Surrogate-model predictions

[surrogate r2SCAN+rVV10] V(100) (Im-3m) with a Dy(10-10) (P63/mmc) overlayer: work of interfacial separation = 2.94 J m-2
[surrogate r2SCAN+rVV10] Fm-3m HfC(100) on F-43m LiZnN(110) (remark: this method failed a lab check: work of separation): work of interfacial separation = 2.54 J m-2
[surrogate r2SCAN+rVV10] BaTiO3(100) (P4mm) with a UO3(100) (Pm-3m) overlayer: work of interfacial separation = 1.13 J m-2
[surrogate r2SCAN+rVV10] BaWO4(001) (I41/a) with a NaHoS2(10-14) (R-3m) overlayer: work of interfacial separation = 0.78 J m-2
[surrogate r2SCAN+rVV10] GaSb(110) (F-43m) with an YZn(111) (Pm-3m) overlayer (remark: this method failed a lab check: work of separation): work of interfacial separation = 2.03 J m-2
[surrogate r2SCAN+rVV10] Pm-3m TbZn(110) on Cmcm ScGe2(010): work of interfacial separation = 2.44 J m-2
[surrogate r2SCAN+rVV10] GeTe(110) (Fm-3m) with a ScB12(110) (Fm-3m) overlayer (remark: this method failed a lab check: work of separation): work of interfacial separation = 1.95 J m-2
[surrogate r2SCAN+rVV10] ThO2(110) (Fm-3m) with a Ti5Se4(100) (I4/m) overlayer (remark: this method failed a lab check: work of separation): work of interfacial separation = 0.69 J m-2
[surrogate r2SCAN+rVV10] Pt(100) (Fm-3m) with a Pd(111) (Fm-3m) overlayer: work of interfacial separation = 3.84 J m-2
[surrogate r2SCAN+rVV10] AlAs(110) (F-43m) with a Te3SeO8(001) (P-1) overlayer: work of interfacial separation = 0.53 J m-2
[surrogate r2SCAN+rVV10] CaI2(0001) (P-3m1) with an Al(111) (Fm-3m) overlayer (remark: this method failed a lab check: work of separation): work of interfacial separation = 0.21 J m-2
[surrogate r2SCAN+rVV10] P42/nmc Nb4O5(201) on P63/mmc Pt2Si3(0001): work of interfacial separation = 1.96 J m-2
[surrogate r2SCAN+rVV10] KMgF3(110) (Pm-3m) with a KMgH3(110) (Pm-3m) overlayer: work of interfacial separation = 1.67 J m-2
[surrogate r2SCAN+rVV10] Cd(0001) in contact with brookite-type TiO2(110) (remark: this method failed a lab check: a work of adhesion's change between two substrates): work of separation (WoS) = 0.55 J m-2
[surrogate r2SCAN+rVV10] Fm-3m Pb(100) on Pnnm FeP2(101) (remark: this method failed a lab check: work of separation): work of interfacial separation = 1.32 J m-2
[surrogate r2SCAN+rVV10] Ca3SiO(100) (Pnma) with a HfC(100) (Fm-3m) overlayer (remark: this method failed a lab check: work of separation): work of interfacial separation = 1.03 J m-2